We used a machine-learned model to estimate what the named method would give for every value below; these are not calculations or measurements. Some random noise has been added.

For a system consisting of P on W's site next to interstitial Al in 2H-WS2 (P63/mmc), the ML-predicted HSE06 E<sub>bind</sub> (neutral defects, positive means attraction) is 3.14 eV.
The ML-predicted r2SCAN functional places the interfacial segregation energy for one vanadium atom in an interstitial position at the interface between NiGe and Si(110) (remark: an idealized interface) at -2.2 eV.
[ML-predicted HSE06] The incremental binding energy (separate cluster and interstitial minus the combined complex, all neutral) for diamond cubic silicon (#227) containing interstitial titanium attached to the vacancy-centred MgV cluster is about 2.4 eV.
Based on ML-predicted r2SCAN+rVV10, the relaxed work of separation (impurity left on the energetically preferred surface) for Sb(0001) on B-ended ScB₂(112̄1) with nitrogen at a dose of 1.9e14 cm^-2 where the two meet (remark: this method has passed no lab check, and failed one on pairs that react) is estimated at 0.9 J m⁻².
The short answer is that the ML-predicted r2SCAN relaxed work of adhesion for Ta(110) on AlF₃(112̄0) with fluorine at a dose of 1.0e15 cm^-2 between them (remark: not checked against measurements) is 0.6 J m⁻².
For Ga(010) deposited over hydrogen impurities at 6.9e14 cm⁻² on Nb₂O₅(111) (remark: not checked against measurements), ML-predicted r2SCAN gives the interfacial work of separation as about 0.3 J m⁻².
